Estimated by a model fitted to DFT

Fd-3m NdMg2(111) on P63/mmc V2AlC(0001) | estimated r2SCAN+rVV10 | work per unit area to separate the interface into two free surfaces: 3.04 J m⁻²
P6/mmm ZrB2(11-20) on P6_3/mmc Hf3Al3C5(0001) | estimated r2SCAN+rVV10 | work per unit area to separate the interface into two free surfaces: 3.16 J m⁻²
F-43m NiMnSb(110) on P-6m2 MoP(0001) | estimated r2SCAN+rVV10 | work per unit area to separate the interface into two free surfaces: 3.6 J m⁻²
Fd-3m YRh2(110) on Pbca ZnSb(100) | estimated r2SCAN+rVV10 (remark: this method failed a lab check: work of separation) | work per unit area to separate the interface into two free surfaces: 2.62 J m⁻²
Pca2_1 Bi2MoO6(110) on Pnma BeAl2O4(100) | estimated r2SCAN+rVV10 | work per unit area to separate the interface into two free surfaces: 1.71 J m⁻²
Cmcm YSi(111) on Fm-3m Rb2S(111) | estimated r2SCAN+rVV10 (remark: this method failed a lab check: work of separation) | work per unit area to separate the interface into two free surfaces: 0.38 J m⁻²
R-3m Bi4Se3(0001) on Pm-3m NdCd(110) | estimated r2SCAN+rVV10 | work per unit area to separate the interface into two free surfaces: 1.72 J m⁻²
R-3m PtCoO2(0001) on Cmcm ZrSi2(010) | estimated r2SCAN+rVV10 | work per unit area to separate the interface into two free surfaces: 6.18 J m⁻²
Fm-3m HfN(100) on P2_13 RuSi(110) | estimated r2SCAN+rVV10 (remark: this method failed a lab check: work of separation) | work per unit area to separate the interface into two free surfaces: 2.81 J m⁻²
Fm-3m Pt(100) on P63mc PbI2(0001) | estimated r2SCAN+rVV10 (remark: this method failed a lab check: work of separation) | work per unit area to separate the interface into two free surfaces: 0.91 J m⁻²
Pnma IrSi(101) on P-6m2 LiPd(10-11) | estimated r2SCAN+rVV10 | work per unit area to separate the interface into two free surfaces: 2.86 J m⁻²
F-43m InAs(110) on Pnma YF3(010) | estimated r2SCAN+rVV10 | work per unit area to separate the interface into two free surfaces: 0.43 J m⁻²
P63/mmc PtSb(10-10) on P-3m1 MgAl2C2(10-11) | estimated r2SCAN+rVV10 (remark: this method failed a lab check: work of separation) | work per unit area to separate the interface into two free surfaces: 0.9 J m⁻²
Fm-3m YH2(111) on F-43m GaN(111)A | estimated r2SCAN+rVV10 (remark: this method failed a lab check: work of separation) | work per unit area to separate the interface into two free surfaces: 2.81 J m⁻²
P21/c Co2Al9(101) on P63/mmc La(0001) | estimated r2SCAN+rVV10 | work per unit area to separate the interface into two free surfaces: 2.79 J m⁻²
Pbcn V2C(111) on F-43m TiPtGe(110) | estimated r2SCAN+rVV10 (remark: this method failed a lab check: work of separation) | work per unit area to separate the interface into two free surfaces: 3.8 J m⁻²
Pnma Pd3B(010) on Fm-3m ThN(100) | estimated r2SCAN+rVV10 | work per unit area to separate the interface into two free surfaces: 2.83 J m⁻²
P4/mbm V3B2(100) on Fdd2 Sr3P4(110) | estimated r2SCAN+rVV10 (remark: this method failed a lab check: work of separation) | work per unit area to separate the interface into two free surfaces: 2.78 J m⁻²
P6_3/mmc Cr2AlC(0001) on Cc Cu2GeS3(010) | estimated r2SCAN+rVV10 (remark: this method failed a lab check: work of separation) | work per unit area to separate the interface into two free surfaces: 3.43 J m⁻²
F-43m AgI(110) on Pn-3m Ag2O(110) | estimated r2SCAN+rVV10 | work per unit area to separate the interface into two free surfaces: 1.01 J m⁻²
I4_1/a SrMoO4(001) on Pm-3m K3OI(100) | estimated r2SCAN+rVV10 | work per unit area to separate the interface into two free surfaces: 1.04 J m⁻²
P-3m1 CaO2H2(0001) on R-3m RbErS2(0001) | estimated r2SCAN+rVV10 | work per unit area to separate the interface into two free surfaces: 0.22 J m⁻²
F-43m TiPtSn(110) on P6222 CrSi2(10-10) | estimated r2SCAN+rVV10 | work per unit area to separate the interface into two free surfaces: 3.6 J m⁻²
R-3m PdCoO2(0001) on Pm-3m HoTl(110) | estimated r2SCAN+rVV10 | work per unit area to separate the interface into two free surfaces: 4.71 J m⁻²